Estimates, from a fitted model

Columns: ML-estimated band gap energy [electron volts]; ML-estimated thermal conductivity k [W/(m K)]; ML-estimated Debye temperature θ_D [K]; ML-estimated volume per atom [Å³]
Er2 Eu3 P4 S16 = 2.39, 1.31, 250, 23
Be0.25Zn0.75O = 4.06, 14.6, 520, 10.5
Cl6 I1 In1 = 2.64, 0.73, 140, 30
TlSrAsS4 = 2.24, 0.76, 200, 26
Mg1 Na2 Se8 Sn3 = 1.84, 0.86, 180, 28
RbAg5Te3 (space group P42/mnm) = 0.62, 0.190, 140, 27
Ge1 In1 Na1 S4 = 2.98, 1.60, 210, 25
Ca2MnP2 (space group Cmc21) = 1.40, 3.20, 370, 22